## CuSe2 on c-BN(110)
ML-r²SCAN with HSE06 band edges results
remark: this method failed a lab check
electron injection barrier: 3.0 eV

## TiN(110)/single-layer WSSe (Se side down) contact
ML-r²SCAN+rVV10 results
unrelaxed work of separation W_sep: 0.9 J m-2

## amorphous B0.8Ba0.2O1.02N0.25 on GaN
ML-r²SCAN with hybrid band edges results
remark: a learned potential made the glass; this method failed a lab check
conduction band offset (B₀.₈Ba₀.₂O₁.₀₂N₀.₂₅ relative to GaN): 3.2 eV

## AlN(0001) with a PtBi₂ overlayer
ML-r²SCAN with HSE06 band edges results
remark: this method failed a lab check
electron injection barrier: 2.5 eV